ML-DFT-HSE06 predicts that Mg on Zn's site in ZnGeAs2 (I-42d) (remark: further charges may be stable) has a (0/-) CTL above the VBM of 1.50 eV.

ML-r2SCAN with HSE06 band edges gives a substitutional silicon impurity at the nitrogen site in LiBa2ReN4 (No. 11) (remark: further charges may be stable) a (0/-) CTL above the VBM of 1.87 eV.

ML-r2SCAN with HSE06 band edges gives a substitutional vanadium impurity at the aluminum site in lithium aluminum disulfide (LiAlS2) (No. 166) (remark: further charges may be stable) a (0/-) CTL above the VBM of 2.35 eV.

ML-r2SCAN with HSE06 band edges gives the arsenic vacancy in In2Al3As5 (No. 5) (remark: further charges may be stable) a (0/-) CTL above the VBM of 1.09 eV.